Neither calculated nor measured, every value below is a machine-learned model's estimate of what the named method would find. Some random noise has been added.

This section concerns the first-neighbour pair formed by the Zr_Ge substitutional defect and a vacancy on the Ge sublattice in germanium (remark: all defects neutral), whose pairwise binding energy in ML-predicted HSE06 is 2.62 eV.
We report the ML-predicted HSE06 neutral binding energy (referenced to the two isolated neutral defects, positive if pairing is favoured) for Y substituting for Si with one Na atom in an interstitial position as its nearest neighbour in SiGe as 2.2 eV.
The ML-predicted HSE06 number for the pair binding energy (neutral charge states, negative if unbound) of As on the Ge sublattice as a nearest neighbour of the Cr_i defect in SiGe, ordered as zinc blende (the real alloy is random) is 0.2 eV.
When the 1NN complex of the Hf_i defect with a single W interstitial in germanium is treated with ML-predicted HSE06, the neutral binding energy (referenced to the two isolated neutral defects, positive if pairing is favoured) is 1.7 eV.
For reference, the ML-predicted HSE06 pair dissociation energy (energy needed to split the neutral pair into isolated neutral defects) for a pair of adjacent defects in SiGe, ordered as zinc blende (the real alloy is random) comprising an interstitial C atom and the H_Ge substitutional defect is about 3.2 eV.
ML-predicted HSE06 | Ge containing interstitial Au attached to a complex of one vacancy and two Si on adjoining lattice sites | sequential binding energy (energy with which the preformed neutral cluster holds one further neutral interstitial) | about 5.0 eV
